Values estimated by a neural network for real and hypothetical materials (not simulated directly).

Lu$_{3}$O$_{7}$Ta (P$\bar{1}$) by ML-r2SCAN -> mean electron mass 2.49 m_e
InP$_{1-x}$Sb$_{x}$ (x = 0.375)/InP, pseudomorphic on In$_{0.875}$Ga$_{0.125}$Sb(001) by ML-HSE06 + spin-orbit coupling (remark: this method failed a lab check) -> hole barrier from the first layer into the second 0.26 eV
AgScSe2 (I-42m) by ML-HSE06 -> electronic permittivity 6.56
In$_{2}$Se$_{5}$Sn (P1) by ML-r2SCAN+rVV10 -> bulk modulus 20.5 GPa
Li$_{2}$Te(111)/BiGaO$_{3}$(001) heterointerface by ML-r2SCAN+rVV10 with HSE06 band edges -> valence offset (film less substrate) 1.85 eV
KTaO3/Ba0.5Pb0.5TiO3 on KTaO3(001) by an ML model of a dielectric-dependent hybrid + spin-orbit coupling (remark: this method failed a lab check) -> hole barrier from the first layer into the second -0.95 eV
Ag4(SeO4)Te (P213) by ML-HSE06 -> electronic permittivity 5.94
W3Te2Se4 (P-6m2), F on Se's site, in the growth that favours it most by ML-r2SCAN+rVV10 with HSE06 band edges (remark: further charges may be stable) -> formation energy with Fermi level in mid gap 2.02 eV
YIr on CdSe(000-1) by ML-r2SCAN -> interface energy -0.81 J/m²
α-AlH$_{4}$K by ML-r2SCAN -> static permittivity 6.6
Ag$_{12}$Al$_{12}$Cu$_{3}$Pt (Pnnm) by ML-r2SCAN -> plasma frequency 5.32 eV
(0001) Mg$_{6}$SrZn$_{4}$ surface (P$\bar{6}$m2) by ML-r2SCAN -> work function 3.22 eV
(1 0 0) Nb$_{4}$O$_{5}$ surface (Cmmm) by ML-r2SCAN+rVV10 -> surface energy 1.79 J/m2
amorphous Si64Y19Al17 oxynitride with 36% N by ML-r2SCAN (remark: a learned potential made the glass) -> formation energy -2.38 eV/atom
Cd4TeSeS2 (C2) by ML-HSE06 -> estimated band gap 1.60 eV
(1 0 0) InNi$_{5}$P surface (P4/mmm) by ML-r2SCAN -> work function 4.37 eV